La-ended La2SiO5(010) covered by Ir(111) | ML-r2SCAN+rVV10 with HSE06 band edges | Schottky barrier Φn 3.09 eV
N8H12O4 (P-1), neutral H vacancy, H-rich | ML-r2SCAN+rVV10 | formation enthalpy 1.87 eV